Crystal & Symmetry & Case & Method & Remark & ε(0/-) − E$_v$ [eV] \\
\hline
Zr$_3$Sn$_2$Se$_8$ & C2/m, monoclinic & aluminum-for-zirconium substitution & ML-r2SCAN+rVV10 with HSE06 band edges & further charges may be stable & 0.00 \\
MgGeTeO$_6$ & P$\bar{6}$c2, hexagonal & fluorine-for-oxygen substitution & ML-HSE06 & further charges may be stable & 3.76 \\
ZnAs$_2$O$_4$ & P2$_1$/c, monoclinic & lithium-for-zinc substitution & ML-r2SCAN+rVV10 with HSE06 band edges & further charges may be stable & 1.23 \\
SnTa2O6 & P21/m & O vacancy & ML-DD-RSH-CAM & further charges may be stable & 2.80 \\
chalcopyrite BeGeN$_2$ & - & carbon-for-nitrogen substitution & ML-HSE06 & further charges may be stable & 1.55 \\
InGaAlSb3 & Imm2 & Mg on Al's site & ML-HSE06 & further charges may be stable & 0.02 \\
RbBiSiO$_4$ & Pna2$_1$, orthorhombic & rhodium-for-bismuth substitution & ML-r2SCAN with HSE06 band edges & further charges may be stable & 2.86 \\
BaAg2MgV2O8 & P-3 & Si on V's site & ML-r2SCAN with HSE06 band edges & further charges may be stable & 1.11 \\